Estimated by a model fitted to DFT

CuAl$_{2}$(101) [I4/mcm]/CrB(010) [Cmcm]
functional: surrogate r²SCAN+rVV10
ideal work of separation (W$_{sep}$): 4.16 J m⁻²

TbZn(100) [Pm-3m]/ZrO$_{2}$(001) [P4$_{2}$/nmc]
functional: surrogate r²SCAN+rVV10
remark: this method failed a lab check: work of separation
ideal work of separation (W$_{sep}$): 2.69 J m⁻²

Y(0001) bonded to ZrO$_{2}$(101) (tetragonal zirconia type)
functional: surrogate r²SCAN+rVV10
remark: this method failed a lab check: a work of adhesion's change between two substrates
separation work: 2.07 J m⁻²

Nb$_{2}$B$_{3}$(010) [Cmcm]/NiF$_{2}$(110) [P4$_{2}$/mnm]
functional: surrogate r²SCAN+rVV10
remark: this method failed a lab check: work of separation
ideal work of separation (W$_{sep}$): 1.33 J m⁻²

Ta$_{2}$Si(112) [I4/mcm]/TaN(11-20) [P-62m]
functional: surrogate r²SCAN+rVV10
ideal work of separation (W$_{sep}$): 3.35 J m⁻²

P4/nmm NdOCl(001) on R-3m RbLuS2(10-11)
functional: surrogate r²SCAN+rVV10
ideal work of separation (W$_{sep}$): 0.26 J m⁻²

GeSe(001) [Pnma]/ZnS(110) [F-43m]
functional: surrogate r²SCAN+rVV10
ideal work of separation (W$_{sep}$): 0.42 J m⁻²

P63/mmc Tm(0001) on Fm-3m ScSb(100)
functional: surrogate r²SCAN+rVV10
ideal work of separation (W$_{sep}$): 2.09 J m⁻²

Cu(100) [Fm-3m]/BaBr$_{2}$(001) [Pnma]
functional: surrogate r²SCAN+rVV10
remark: this method failed a lab check: work of separation
ideal work of separation (W$_{sep}$): 0.61 J m⁻²

P63/m LaBr3(10-10) on I4/mmm CaO2(001)
functional: surrogate r²SCAN+rVV10
ideal work of separation (W$_{sep}$): 0.21 J m⁻²

VB(111) [Cmcm]/AlB$_{2}$(0001) [P6/mmm]
functional: surrogate r²SCAN+rVV10
ideal work of separation (W$_{sep}$): 4.25 J m⁻²

HoHg(111) [Pm-3m]/NbSe$_{2}$(0001) [P6$_{3}$/mmc]
functional: surrogate r²SCAN+rVV10
ideal work of separation (W$_{sep}$): 2.27 J m⁻²

Na$_{2}$Te(110) [Fm-3m]/Sr$_{2}$GeSe$_{4}$(010) [Ama2]
functional: surrogate r²SCAN+rVV10
ideal work of separation (W$_{sep}$): 0.44 J m⁻²

YNbO$_{4}$(010) [C2/c]/Ba$_{2}$ZrO$_{4}$(110) [I4/mmm]
functional: surrogate r²SCAN+rVV10
ideal work of separation (W$_{sep}$): 1.35 J m⁻²

NbN(10-10) [P-6m2]/SiC(100) [F-43m]
functional: surrogate r²SCAN+rVV10
remark: this method failed a lab check: work of separation
ideal work of separation (W$_{sep}$): 2.48 J m⁻²

HfRu(111) [Pm-3m]/ZrO$_{2}$(111) [Fm-3m]
functional: surrogate r²SCAN+rVV10
remark: this method failed a lab check: work of separation
ideal work of separation (W$_{sep}$): 2.12 J m⁻²

RuAl(110) on Ta-ended Ta2N(0001) (ε-Fe2N structure)
functional: surrogate r²SCAN+rVV10
remark: this method has passed no lab check, and failed one on pairs that react
separation work: 5.44 J m⁻²

Ag(111) on YAlO3(010) (orthorhombic perovskite structure)
functional: surrogate r²SCAN+rVV10
remark: this method failed a lab check: a work of adhesion's change between two substrates
separation work: 1.4 J m⁻²

Fm-3m RbI(110) on Fd-3m C(110)
functional: surrogate r²SCAN+rVV10
ideal work of separation (W$_{sep}$): 0.36 J m⁻²

Bi$_{2}$TeO$_{5}$(100) [Aem2]/KLaTe$_{2}$(11-20) [R-3m]
functional: surrogate r²SCAN+rVV10
ideal work of separation (W$_{sep}$): 0.58 J m⁻²

AlB$_{2}$(10-11) [P6/mmm]/Na(100) [Im-3m]
functional: surrogate r²SCAN+rVV10
ideal work of separation (W$_{sep}$): 1.19 J m⁻²

Y$_{2}$C(10-14) [R-3m]/TiO$_{2}$(100) [P4$_{2}$/mnm]
functional: surrogate r²SCAN+rVV10
remark: this method failed a lab check: work of separation
ideal work of separation (W$_{sep}$): 1.88 J m⁻²

CdF$_{2}$(111) [Fm-3m]/CaO(100) [Fm-3m]
functional: surrogate r²SCAN+rVV10
ideal work of separation (W$_{sep}$): 0.98 J m⁻²

ScGe(111) [Cmcm]/MnPd(110) [P4/mmm]
functional: surrogate r²SCAN+rVV10
ideal work of separation (W$_{sep}$): 2.65 J m⁻²